Q: What does ML-RPBE give for a (0001)-oriented ordered Na0.5Li0.5TaSe2 surface (P-3m1)?
A: The adsorption energy of CO calculated with the RPBE functional is -0.4 eV.

Q: What does ML-DFT (r2SCAN) give for Cu5As2O10 (P21/c)?
A: The hole effective mass is 7 mₑ.

Q: What does ML-r²SCAN+D3 give for amorphous Ga9Ge11Te80 (remark: a learned potential made the glass)?
A: The ΔE_form is 0.0 eV atom⁻¹.

Q: What does ML-r²SCAN with HSE06 band edges give for ErPt3 on AlAs(001) (remark: this method failed a lab check; 4f levels left out)?
A: The Schottky barrier height for electrons is 0.9 eV.